Task: estimate the ML-r2SCAN+U and HSE06 result for Dy2MnPtO6 (P21/c).
Answer: high-frequency dielectric constant 5.28